Surrogate-model predictions

compound & symmetry & system & theory & remark & result \\
\hline
B4 ZnO & - & Si on O's site next to interstitial Cu & surrogate HSE06 & - & charge-neutral pair binding energy 0.58 eV \\
CuAu-type InGaAs2 & - & interstitial beryllium beside molybdenum at an indium site, an ordered alloy & ML-predicted HSE06 & shallow levels aren't counted & ε(+2/+1) referenced to the valence band edge 0.38 eV \\
hafnon, HfSiO4 & - & substitutional Sr on the Si site in the first coordination shell of S substituting for O & ML-predicted HSE06 & - & binding energy evaluated at mid-gap 0.63 eV \\
alpha-quartz GeO2 & P3121 & complex of Ga at an O site and Hf in place of one Ge atom & surrogate HSE06 & - & binding energy (positive if they attract) (Fermi level at mid-gap) 0.52 eV \\
wurtzite AlN & - & single As atom replacing N directly beside the I-on-N substitution & ML-HSE06 & - & neutral complex dissociation energy 0.28 eV \\
TaN & - & Co_N–V_N complex, WC-type & ML-estimated r2SCAN & - & energy barrier for diffusion (excluding formation) 4.85 eV \\
fluorite CaF2 & - & first-neighbour pair formed by an interstitial Mn atom and one Mn atom in an interstitial position & ML-estimated HSE06 & shallow levels aren't counted & +2/+1 transition level relative to the CBM (downward) 3.5 eV \\
orthorhombic Si2N2O & - & P substituting for Si and Mo occupying one Si site side by side & estimated HSE06 & shallow levels aren't counted & +1/0 level, VBM-referenced 3.85 eV \\
BAs & F-43m & Sb on interstitial sites [+1], zinc-blende & ML-predicted r2SCAN & - & diffusion barrier 1.77 eV \\
wurtzite BeO & - & one C atom in place of a host Be atom directly beside Cu at a site normally held by Be & ML-estimated HSE06 & - & binding energy of the -3 complex 0.09 eV \\
zinc-blende GaAs & F-43m & complex of a Ta_Ga substitution and Ti replacing a Ga atom & ML-predicted HSE06 & shallow levels aren't counted & +1/0 ionization level above the VBM 0.96 eV \\
ZnS & F-43m & Sn migration by the interstitial mechanism, zinc-blende, charge +2 & ML-r2SCAN & - & migration barrier 1.01 eV \\